Output of a DFT surrogate for possibly hypothetical materials (not calculations)

compound	space group	theory	L*
ZrMoSn	P63/mmc	ML-r²SCAN	78.0
Hf5N6Y	C2/m	ML-r²SCAN	96.8
In6Sc6Sr	Immm	ML-r²SCAN	76.9
MgAg5Al6	Cmmm	ML-r²SCAN	89.4
Pt12Sb2ZnZr	P-3m1	ML-r²SCAN	81.4
Al3CuSi2Y3	P-62m	ML-r²SCAN	78.2
AgAsAu2	Cmcm	ML-r²SCAN	80.4
La3Rh2Ir7	R-3m	ML-r²SCAN	83.9